## BaLi3Ca22Si9H13 (#115)
ML-DFT-r2SCAN results
distance to the next conduction band: 0.06 eV